# A fitted model's guesses for known or invented materials (not simulated directly)

When ZrB₁₂(111) on LaCuO₂(01-12) is calculated with ML-r2SCAN+rVV10 with HSE06 band edges (remark: this method failed a lab check), the n-type Schottky barrier height is 1.67 eV. When hexagonal NbN(10-10) on ZnAl₂O₄(111), coincidence cell 2 is calculated with ML-r2SCAN+rVV10 with HSE06 band edges (remark: this method failed a lab check), the n-type Schottky barrier height is 3.45 eV.